Machine-learning estimates, not calculations

Compound  Symmetry  Case  Theory  Remark  Result
rutile GeO2  -  Zn-As pair (Zn_Ge–As_Ge)  ML-predicted HSE06 hybrid DFT  -  complex binding energy for (As_Ge–Zn_Ge)^{0} from As_Ge^{+} + Zn_Ge^{-} (> 0 is attractive) 0.76 eV
tetragonal SnO  -  Cu-N pair (Cu_i–N_O)  estimated HSE06 hybrid DFT  -  complex binding energy for (N_O–Cu_i)^{0} from N_O^{-} + Cu_i^{+} (> 0 is attractive) 0.55 eV
MgO  Fm-3m  Na-Ge pair (Na_Mg–Ge_Mg)  surrogate HSE06 hybrid DFT  shallow levels aren't counted  E_CBM - E(2-/-) 0.04 eV
beta-Si3N4  -  Li-Hf pair (Li_i–Hf_Si)  ML-HSE06 hybrid DFT  shallow levels aren't counted  E_CBM - E(2-/-) 0.23 eV
rhombohedral perovskite AlLaO3  -  Na-Mg pair (Na_i–Mg_La)  ML-estimated HSE06 hybrid DFT  shallow levels aren't counted  E(0/+) - E_VBM 0.37 eV
SiC  P63mc  Mn_i migration, 4H, +1 charge state  ML-estimated r2SCAN meta-GGA  -  migration barrier 3.32 eV
HfO2  Pca21  Be on Hf's site next to interstitial Cu  ML-estimated HSE06 hybrid DFT  shallow levels aren't counted  E(+/2+) - E_VBM 0.72 eV
diamond cubic Si  Fd-3m  Se-Ga pair (Se_Si–Ga_Si)  ML-predicted HSE06 hybrid DFT  -  complex binding energy for (Ga_Si–Se_Si)^{+} from Ga_Si^{-} + Se_Si^{2+} (> 0 is attractive) 1.41 eV